Predictions of a model fitted to DFT (not simulated directly)

crystal; theory; remark; W_sep [J m-2]
Ta (110) deposited on WO3 (−101); ML-r²SCAN+rVV10; this method failed a lab check; 2.5
Sr (111) deposited on Ti-ended Ti3AlC2 (0001); ML-r²SCAN+rVV10; this method failed a lab check; 1.9
Be (0001) deposited on TiB (101); ML-r²SCAN+rVV10; this method failed a lab check; 3.5
Ni(001) on KTaO3(110) (cubic perovskite structure); ML-r²SCAN+rVV10; this method failed a lab check; 1.4
Fe (110) deposited on KBr (001); ML-r²SCAN+rVV10; this method failed a lab check; 0.5
Al (111) deposited on W2C (101); ML-r²SCAN+rVV10; this method failed a lab check; 3.4
Ru (0001) deposited on V-ended V3Si (001); ML-r²SCAN+rVV10; this method failed a lab check; 5.1
Ni (111) deposited on Pd2Si (11−21); ML-r²SCAN+rVV10; this method failed a lab check; 3.6
CuAu(101) on VB(101) (CrB structure); ML-r²SCAN+rVV10; this method failed a lab check; 3.1
Zn (0001) deposited on MgB2 (10−11); ML-r²SCAN+rVV10; this method failed a lab check; 1.7
La(111) on IrO2(100) (rutile structure); ML-r²SCAN+rVV10; this method failed a lab check; 5.2
AgMg (110) deposited on Ni2Si (100); ML-r²SCAN+rVV10; this method failed a lab check; 2.5